Calculated results with some random noise added

Formula; System; Method; +2/+1 charge-state transition energy above the VBM [eV]
wurtzite GaN; Mn on Ga's site next to a vacancy of N; approximate HSE06; 0.89